Estimated by a model fitted to DFT

At the ML-estimated r²SCAN+rVV10 level, a Co2MnGe (110) [Fm-3m]/sodium hydride (100) [Fm-3m] junction (remark: this method failed a lab check: work of separation) shows an ideal work of separation of 0.97 J m⁻².
At the ML-estimated r²SCAN+rVV10 level, a gold (100) [Fm-3m]/copper (111) [Fm-3m] junction shows an ideal work of separation of 2.97 J m⁻².
According to ML-estimated r²SCAN+rVV10, a palladium (111)/dititanium nitride (110) stack (remark: this method has passed no lab check, and failed one on pairs that react) has an ideal work of separation of 4.33 J m⁻².
At the ML-estimated r²SCAN+rVV10 level, a thallium (0001)/baddeleyite-structured zirconia (111) stack (remark: this method failed a lab check: a work of adhesion's change between two substrates) shows an ideal work of separation of 0.46 J m⁻².